At the ML-DFT-r2SCAN level, CsRb5BaGe8O20 (Cc) (temperature: 300) shows an isotopically pure average lattice thermal conductivity at room temperature (r2SCAN, BTE) of 0.60 W/(m·K).